tetragonal calcium selenide (CaSe) (P42/m, tetragonal), (101) surface plane, from the bulk band edges; ML-r²SCAN+rVV10; ionisation energy 5.0 eV
Ca7Sr8PdO16 (Pmn21); ML-r²SCANh; ΔH_f -2.9 eV atom⁻¹
a-Al–P–Si–O (33.4 at.% Al, 3.1 at.% P, 1.9 at.% Si and 61.6 at.% O); ML-r²SCAN with HSE06's shift (remark: a learned potential made the glass; this method failed a lab check); estimated optical band gap (Tauc) 5.9 eV
(101)-oriented tetragonal Hf3Th3GeC6 surface (P-4, tetragonal); ML-r²SCAN; work function Φ 3.1 eV